According to ML-r²SCAN with HSE06 band edges, interstitial O in MgP4O6Cl10 (P-1) (remark: further charges may be stable) has an E(0/-1) - E$_{VBM}$ of 2.83 eV.

At the ML-r²SCAN+rVV10 with HSE06 band edges level, the niobium nitride (100) (Fm-3m)/silicon diselenide (010) (Ibam) contact (remark: this method failed a lab check) shows a Φ$_{Bn}$ of 0.36 eV.

According to ML-DFT (r2SCAN), an isolated Ta impurity in face-centered cubic Pt has a solution energy referenced to the solute's elemental chemical potential of -3.84 eV.

At the ML-DFT (r2SCAN) level, Ag1 In6 Sn2 (C2/m) shows an E$_{form}$ of 0.07 eV per atom.

According to ML-DFT (r2SCAN), La1 N1 Rh1 Si1 (P4/nmm) has a modulus of rigidity (G) of 77 GPa.

According to ML-DFT (r2SCAN), SrVO3 on c-BN(110) has a specific interface energy γ$_{i}$ of 1.14 J m-2.

According to ML-DFT (r2SCAN), the (2-1-12) surface of RaPdTeO6 (P312) has an ionisation energy of 5.52 eV.

According to ML-r²SCAN+rVV10 with HSE06 band edges, the neodymium antimonide (100) (Fm-3m)/hafnium oxide (11-1) (P2$_{1}$/c) contact (remark: this method failed a lab check; 4f levels left out) has a Φ$_{Bn}$ of 1.44 eV.

According to ML-r²SCAN+rVV10 with HSE06 band edges, the sodium hydride (100) (Fm-3m)/strontium titanate (110) (Pm-3m) interface has a valence band offset of NaH with respect to SrTiO$_{3}$ of 1.36 eV.

At the ML-DFT (r2SCAN) level, In2 O1 Sc6 (P4/mmm) shows a K$_{0}$ of 81 GPa.

According to ML-DFT (r2SCAN), Ge1 Y5 (Cmmm) has an E$_{form}$ of -0.25 eV per atom.

According to ML-r²SCAN+U, Cr1 Mg1 P2 S7 (C2) has a valence-band hole effective mass of 5.1 m_e.

According to ML-r²SCAN+rVV10, a (0 0 1)-oriented surface of tetragonal Pt$_{2}$Si has a specific surface energy of 1.81 J m-2.

At the ML-r²SCAN with HSE06's shift level, a-HfTeO$_{x}$ (Hf:Te = 83:17) (remark: a learned potential made the glass; this method failed a lab check) shows a predicted optical band gap (Tauc) of 4.33 eV.

According to ML-HSE06 with spin–orbit coupling, In0.375Al0.5Ga0.125As0.1875P0.8125/Hg0.0625Mg0.9375S0.6875Te0.3125 on GaAs(001) (remark: this method failed a lab check) has a valence band offset of In$_{0.375}$Al$_{0.5}$Ga$_{0.125}$As$_{0.1875}$P$_{0.8125}$ with respect to Hg$_{0.0625}$Mg$_{0.9375}$S$_{0.6875}$Te$_{0.3125}$ of 0.26 eV.

At the ML-r²SCAN+U level, Al1 Fe4 O8 (C2/m) shows an average electron effective mass of 2.9 m_e.